# ML estimates (not first-principles results)

[ML-r2SCAN] yttrium silver palladium oxide YAg3PdO4 [Pnma]: predicted energy gap = 0.88 eV
[ML-HSE06] amorphous Ga0.06Ge0.14Se0.06S0.74 (remark: a learned potential made the glass): predicted band gap excluding tail states = 2.71 eV
[ML-r2SCAN] barium lanthanum titanium oxide BaLa2Ti3O10 [Cmcm]: bulk modulus B_0 = 140 GPa
[ML-r2SCAN] amorphous TaSiYOxNy (Ta:Si:Y = 50:43:7, O:N = 94:6) (remark: a learned potential made the glass): predicted electronic band gap taking tail states into account = 3.35 eV
[ML-r2SCAN] ruthenium indium germanide Ru2InGe [Fm-3m], (1 0 0)-oriented surface: surface energy per unit area = 1.68 J m⁻²
[ML-PBEsol] YHfIn2 [P213]: predicted energy gap = 0.00 eV
[ML-r2SCAN] lanthanum bismuth oxide LaBiO4 [P2/c] (remark: without LO-TO splitting): highest phonon wavenumber at q = 0 (without LO–TO splitting) = 619 cm^-1
[ML-r2SCAN] Sr2Mg2In2TeS6O4 [Cm]: ε_∞ = 4.92
[ML-r2SCAN] Y5ZrN6 [C2/m], (111) surface: workfunction = 2.27 eV
[ML-r2SCAN] Pd6NiCo2In2TiSe [P3m1]: enthalpy of formation = -0.34 eV per atom
[ML-r2SCAN] SrBiBS4 [P21/m], (100) surface: surface energy per unit area = 0.24 J m⁻²
[ML-r2SCAN] Hf [Im-3m], dilute Rh solute: solution enthalpy referenced to the pure solute element = -0.82 eV
[ML-r2SCAN+rVV10 with HSE06 band edges] SrZnF4 (101) covered by Ag (111) (remark: this method failed a lab check): electron Schottky barrier = 2.82 eV
[ML-r2SCAN+rVV10] P3121 Te(10-10) on F-43m TiNiSn(110) (remark: this method failed a lab check): W_sep = 1.91 J m⁻²
[ML-r2SCAN] scandium hafnium phosphide Sc5HfP6 [C2/m]: plasma frequency ω_p = 3.76 eV
[ML-r2SCAN+rVV10] zirconium gold beryllium antimonide Zr15Au2Be2Sb [P42/m], neutral Zr-site vacancy (V_Zr), Zr-rich: formation enthalpy = 2.10 eV
[ML-r2SCAN+U+rVV10] KCo2InCl8 [R-3]: effective mass (holes) = 11.4 m_e
[ML-HSE06+SOC] Zn0.75Mg0.25Se/In0.375Al0.625P on Ge(110) (remark: this method failed a lab check): conduction band step from the first layer to the second layer = 0.02 eV
[ML-r2SCAN+U] LaCrO4 [Cmm2]: bulk modulus B_0 = 107 GPa
[ML-r2SCAN+rVV10 with HSE06 band edges] HfTe2/monolayer WSSe (S side down) junction (remark: this method failed a lab check): electron Schottky barrier = 0.84 eV
[ML-r2SCAN+rVV10 with HSE06 band edges] actinium chloride AcCl3 [P63/m], substitutional Ti impurity at the Ac site (Ti_Ac) (remark: further charges may be stable): donor level (+/0) above E_v = 2.50 eV
[ML-HSE06] SrGeOF4 [Pbcn] (remark: without LO-TO splitting): highest phonon wavenumber at q = 0 (without LO–TO splitting) = 812 cm^-1
[ML-r2SCAN] amorphous SiMgYOxNy (Si:Mg:Y = 59:29:12, O:N = 71:29) (remark: a learned potential made the glass): E_form = -2.45 eV per atom
[ML-HSE06] DyOF [R-3m], substitutional Na impurity at the O site (Na_O) (remark: further charges may be stable; 4f levels left out): acceptor level (0/−) above E_v = 5.67 eV
[ML-r2SCAN+rVV10 with HSE06 band edges] Pnma Pd3B(001) on P-43m Cu3NbS4(110) (remark: this method failed a lab check): electron Schottky barrier = 1.23 eV
[ML-r2SCAN] CdMg2PoO6 [P3c1]: conduction-band effective mass = 0.34 m_e
[ML-HSE06] barium strontium indium selenide BaSrIn2Se5 [I4/mcm], (1 1 0)-oriented surface, from the bulk band edges: IP = 4.94 eV
[ML-r2SCAN+rVV10] Ta3ZnB16 [P3m1]: enthalpy of formation = -0.21 eV per atom
[ML-r2SCAN] rubidium barium rhodium hydride RbBaRhH6 [F-43m]: predicted energy gap = 3.26 eV
[ML-r2SCAN] indium technetium nitride InTc10N8 [C2/m]: predicted energy gap = 0.00 eV
[ML-r2SCAN] sodium titanium oxide Na2TiO3 [Cmc21] (remark: without LO-TO splitting): highest phonon wavenumber at q = 0 (without LO–TO splitting) = 813 cm^-1
[ML-r2SCAN] intermetallic Ni3Pb7 [Im-3m]: shear modulus = 19.1 GPa